1. Pb₂MgCdTe₂O₁₂ in P3̄, no. 147: ML-HSE estimated VBM–CBM gap 2.38 eV
2. Rb₃Mn₂V₄Sn₃Cl₂₄ in P2₁2₁2₁, no. 19: ML-HSE estimated VBM–CBM gap 2.26 eV
3. Ca₆P₃S in P2₁/c, no. 14: ML-HSE estimated VBM–CBM gap 0.04 eV
4. AgMo₂Ga₃O₆ in P3̄m1, no. 164: ML-DD-r2SCANH with spin-orbit coupling estimated VBM–CBM gap 1.20 eV
5. AgZn₂AlTe₄ in P2₁, no. 4: ML-GW (G₀W₀@r2SCAN) estimated VBM–CBM gap 2.38 eV
6. AgPd₈Se₁₅ in R3, no. 146: ML-HSE estimated VBM–CBM gap 0.00 eV
7. C₁₁H₁₁CuNO₇ in P1̄, no. 2: ML-HSE estimated VBM–CBM gap 3.76 eV
8. Ca₂In₂CuAgTe₆ in Pc, no. 7: ML-HSE estimated VBM–CBM gap 1.65 eV
9. Na2Te4O9 in P-1: ML-QSGW estimated VBM–CBM gap 5.90 eV
10. Fr₄TlSbCl₁₂ in P4/mmm, no. 123: ML-HSE estimated VBM–CBM gap 1.93 eV
11. ordered NaBr₀.₅Cl₀.₅ in P4/mmm, no. 123: ML-HSE estimated VBM–CBM gap 5.80 eV
12. MgMn₂Zn₂PdO₈ in P1, no. 1: ML-HSE estimated VBM–CBM gap 2.02 eV
13. Ge9S4N6 in P21: ML-HSE estimated VBM–CBM gap 1.91 eV
14. Si₇BiPt₈S₈ in Pbca, no. 61: ML-HSE06 with spin-orbit coupling estimated VBM–CBM gap 0.44 eV
15. CaPuBr₆ in P3₁, no. 144: ML-HSE estimated VBM–CBM gap 2.04 eV
16. KNaPuTlBr₆ in R3, no. 146: ML-HSE estimated VBM–CBM gap 3.47 eV
17. BaThMg₃S₆ in Pna2₁, no. 33: ML-HSE estimated VBM–CBM gap 3.34 eV
18. Ra₂ThGe₂PbO₁₀ in C2, no. 5: ML-HSE estimated VBM–CBM gap 3.26 eV
19. LiBaTeF in P4/nmm, no. 129: ML-HSE estimated VBM–CBM gap 3.14 eV
20. RbKVSe2S in C2/m: ML-HSE estimated VBM–CBM gap 2.01 eV
21. Sr₃ZnNi₉O₁₆ in Cm, no. 8: ML-HSE estimated VBM–CBM gap 1.52 eV
22. LaY(AlO₃)₂ in Pmn2₁, no. 31: ML-HSE estimated VBM–CBM gap 6.42 eV
23. (H₃O)PF₆ in P1̄, no. 2: ML-HSE estimated VBM–CBM gap 9.68 eV
24. K₂CrO₃(SeO₄) in P2₁/c, no. 14: ML-HSE estimated VBM–CBM gap 4.28 eV